Surrogate-model predictions

According to ML-predicted DFT-r2SCAN, migration of the Au interstitial in hafnium silicate (HfSiO4) (I4_1/amd) (zircon-type, charge state 0) has a migration barrier of 0.23 eV.

According to surrogate DFT-HSE06, the N–vacancy pair moving on the F sublattice in yttrium fluoride (YF3) (Pnma) (orthorhombic, charge state -1) has a migration barrier of 1.38 eV.

At the estimated DFT-r2SCAN level, migration of the Br interstitial in tin dioxide (SnO2) (P4_2/mnm) (rutile, charge state +1) shows a migration barrier of 0.48 eV.

According to ML-estimated DFT-r2SCAN, migration of the Co interstitial in aluminum nitride (AlN) (charge state +2) has a migration barrier of 1.57 eV.

According to estimated DFT-HSE06, Ru migration by the interstitial mechanism in MoS2 (P63/mmc) (bulk 2H, charge 0) has a migration barrier of 1.38 eV.

According to surrogate DFT-r2SCAN, I migration by the vacancy mechanism in SiC (P63mc) (4H, on Si's site, paired with a vacancy of Si, charge +1) has a migration barrier of 5.6 eV.

According to estimated DFT-r2SCAN, the P–vacancy pair moving on the Ni sublattice in nickel monosilicide (NiSi) (Pnma) (orthorhombic) has a migration barrier of 2.07 eV.

At the ML-predicted DFT-r2SCAN level, the Ta–vacancy pair moving on the Cd sublattice in cadmium telluride (CdTe) (charge state -2) shows a migration barrier of 1.58 eV.

According to estimated DFT-r2SCAN, Ti migration by the interstitial mechanism in InP (F-43m) (zinc-blende, charge 0) has a migration barrier of 1.2 eV.

According to ML-DFT-r2SCAN, migration of the In interstitial in zinc oxide (ZnO) (charge state +1) has a migration barrier of 0.92 eV.

At the estimated DFT-r2SCAN level, Cd migration by the interstitial mechanism in WS2 (P63/mmc) (bulk 2H, charge 0) shows a migration barrier of 1.09 eV.

According to surrogate DFT-HSE06, the Fe–vacancy pair moving on the In sublattice in indium oxide (In2O3) (Ia-3) (bixbyite, charge state -4) has a migration barrier of 1.85 eV.